Estimated by a model fitted to DFT

Q: What does ML-DFT (r2SCAN) give for diffusion of interstitial nickel in tetragonal zirconium oxide (+2 charge state)?
A: The migration barrier is 2.04 eV.

Task: estimate the ML-predicted DFT (r2SCAN) result for migration of the Ba_C–Vac_C pair in 4H-carborundum (neutral).
Answer: migration barrier 5.13 eV

Q: What does estimated DFT (r2SCAN) give for Be migration by the vacancy mechanism in ZnS in F-43m (zinc-blende, on Zn's site, paired with a vacancy of Zn, charge -2)?
A: The migration barrier is 1.54 eV.

Task: estimate the ML-estimated DFT (r2SCAN) result for Sc migration by the vacancy mechanism in ZnTe in F-43m (zinc-blende, on Zn's site, paired with a vacancy of Zn, charge -1).
Answer: migration barrier 1.34 eV

Task: estimate the ML-DFT (r2SCAN) result for Ge migration by the interstitial mechanism in ZrSiO4 in I41/amd (zircon-type, charge +4).
Answer: migration barrier 1.03 eV